According to ML-r²SCAN, ThPdGa5 (P4/mmm) has a shear modulus of 46.2 GPa.
According to ML-r²SCAN, a (10-10)-oriented Pt2HgTe3 surface (P-3m1) has a surface energy of 0.47 J/m2.
At the ML-r2SCAN with HSE06's shift level, amorphous Ge9Ga8Te58Se25 (remark: a learned potential made the glass; this method failed a lab check) shows an estimated Tauc gap of 0.73 eV.
According to ML-r2SCAN+rVV10, HfMg2GeSb4 (Pnna) has a formation energy of -0.25 eV/atom.
According to an ML model of a dielectric-dependent hybrid with spin–orbit coupling, the NaSbO3/SrSnO3 heterojunction (substrate: SrTiO3(001)) (remark: this method failed a lab check) has a hole barrier from the first layer into the second of -0.14 eV.
According to ML-r²SCAN, a (30-31)-oriented Cr3Zn surface (P63/mmc) has a surface energy of 1.96 J/m2.
At the ML-r²SCAN level, BeSnB2N4 (I-42m) (temperature: 300) shows a mean lattice thermal conductivity with one isotope of each element at 300 K by the Boltzmann equation in r2SCAN of 43 W/(m K).
At the ML-r2SCAN+rVV10 with HSE06 band edges level, a RbLaS2(0001) (R-3m)/BaSnO3(100) (Pm-3m) heterostructure shows a valence offset (film less substrate) of 2.16 eV.
According to ML-r²SCAN, a (11-20)-oriented CdInPSe surface (R3m) has an ionization energy of 5.71 eV.
At the ML-r2SCAN+rVV10 level, a ZnSnAs2(110) (I-42d)/LiZnP(110) (F-43m) stack (remark: this method failed a lab check) shows a work of separation of 1.48 J/m².
According to ML-HSE06, Ni on Mg's site in Mg2Ge3O8 (C2/m) (remark: further charges may be stable) has a transition level above valence band (+1/0) of 1.06 eV.
According to ML-r2SCAN+rVV10, amorphous tin lanthanum tellurium oxide (La/(Sn+La+Te) = 0.29, Te/(Sn+La+Te) = 0.12) (remark: a learned potential made the glass) has a density of 6.26 g/cm³.
According to ML-HSE06, amorphous Si71Ti15Sc14 oxide (remark: a learned potential made the glass) has an estimated gap with tail states of 4.79 eV.
At the ML-r²SCAN level, Si(001) covered by Co2Si, with segregated Te shows an interface energy of 0.84 J/m².
At the ML-r2SCAN+rVV10 level, B16F6CoN10 (P21/c) shows a shear modulus of 40.5 GPa.
According to ML-r2SCAN with HSE06's shift, amorphous Sr–Te–Se–S (34 at.% Sr, 27 at.% Te, 28 at.% Se and 11 at.% S) (remark: a learned potential made the glass; this method failed a lab check) has an estimated Tauc gap of 1.58 eV.
According to ML-r2SCAN+rVV10, Y7Ga2Te2 (Cmmm) has a bulk modulus of 61 GPa.
According to ML-HSE06, on the structure from r2SCANh, Ba2B2O5 (P21/c) has an electronic permittivity in HSE06 of 2.75.
At the ML-r²SCAN level, a (011)-oriented Sr3TaZnSbO9 surface (P1) shows an ionization energy of 5.07 eV.
At the ML-r²SCAN level, Sc3IrAl3Sn2 (P-62m) shows a plasma frequency of 2.82 eV.
According to ML-r2SCAN with HSE06 band edges, substitutional oxygen on the nitrogen site in Ba3NF3 (P21/m) (remark: further charges may be stable) has a transition level above valence band (+1/0) of 2.20 eV.
According to ML-r2SCAN+rVV10, an YMg(110) (Pm-3m)/ZrO2(001) (P42/nmc) stack (remark: this method failed a lab check) has a work of separation of 2.19 J/m².
According to ML-r2SCAN+rVV10 with HSE06 band edges, a Li2Se(110) (Fm-3m)/RuSb2(010) (Pnnm) heterostructure has a valence offset (film less substrate) of -1.30 eV.
At the ML-r2SCAN, quasi-harmonic to first order level, NiInGe (P21/m) shows a mean linear thermal expansion at 300 K by r2SCAN of 15.5 10⁻⁶/K.